# Surrogate-model predictions for known or invented materials (not calculations)

TlWCl6 (C2/c); ML-r²SCAN+U+rVV10; electron effective mass 2.4 m₀
Y2TeSe2 (Immm); ML-r²SCAN, without spin-orbit coupling, over all directions; electron effective mass 0.5 m₀
HgH10C6O2 (P6_222); ML-r²SCAN+rVV10; electron effective mass 1.3 m₀
Fe9Na7O18 (P-1); ML-r²SCAN+U; electron effective mass 5 m₀
LaAl9In2O18 (R-3c); ML-DFT (r2SCAN); electron effective mass 0.4 m₀
Ni2MnK3Br6F3 (P-1); ML-r²SCAN+U+rVV10; electron effective mass 13 m₀
Mn2Fe5HO11 (P-3); ML-r²SCAN+U; electron effective mass 5 m₀
ordered Mg0.5Cd0.5O (Pmn2_1); ML-r²SCAN+rVV10; electron effective mass 0.26 m₀
MnAc2SrAs4O15 (Cm); ML-r²SCAN+U; electron effective mass 0.5 m₀
HgNaFr2F6 (P2_1); ML-DFT (r2SCAN); electron effective mass 17 m₀
InZnKF6 (P-31c); ML-DFT (r2SCAN); electron effective mass 0.6 m₀
HgK2I2Cl2 (Ama2); ML-r²SCAN+rVV10; electron effective mass 0.6 m₀
Ra3SrCuBr2O4 (P21); ML-r²SCAN+rVV10; electron effective mass 12 m₀
WSb2O6 (P2_1); ML-DFT (r2SCAN); electron effective mass 1.6 m₀
ZnGa2Se2S2 (P-421m); ML-DFT (r2SCAN); electron effective mass 0.21 m₀
SrBiInS4 (C2/m); ML-r²SCAN+rVV10; electron effective mass 0.5 m₀
CdLuB5O10 (P2_1/c); ML-DFT (r2SCAN); electron effective mass 0.7 m₀
YNa2Cl5 (Cmcm); ML-r²SCAN+rVV10; electron effective mass 2.5 m₀
Cs2PbCl3F (Immm); ML-r²SCAN+rVV10; electron effective mass 0.4 m₀
Rb2PH (Pnma); ML-r²SCAN+rVV10; electron effective mass 0.4 m₀
Bi3ZnAsSe4 (P1); ML-r²SCAN+rVV10; electron effective mass 0.3 m₀
LaScO2S (Cmcm); ML-DFT (r2SCAN); electron effective mass 1.1 m₀
YbPbCs2Cl6 (Fm-3m); ML-r²SCAN+rVV10; electron effective mass 0.5 m₀
TiMg2ON2 (Cmc2_1); ML-DFT (r2SCAN); electron effective mass 1.6 m₀
ordered Ba0.75Sr0.25I2 (Cmm2); ML-r²SCAN+rVV10; electron effective mass 0.7 m₀
La5Ge3N9 (Cmce); ML-DFT (r2SCAN); electron effective mass 1.3 m₀
RhLa6Br10 (P-1); ML-r²SCAN+rVV10; electron effective mass 6 m₀
RbYS2O8 (P-3m1); ML-DFT (r2SCAN); electron effective mass 1.0 m₀
Ga3AgCl8 (C2/m); ML-r²SCAN+rVV10; electron effective mass 1.0 m₀
LiHfC4N7 (Cmm2); ML-r²SCAN+rVV10; electron effective mass 1.3 m₀
H9C12SN7O6 (P2_1/c); ML-r²SCAN+rVV10; electron effective mass 8 m₀
MnZrV2O6 (P1); ML-r²SCAN+U; electron effective mass 10 m₀